crystal & theory & shortest distance across [Å] \\
\hline
GaAs(110) covered by Ti$_5$Si$_3$(10$\bar{1}$0) & ML-r²SCAN+rVV10 & 2.46 \\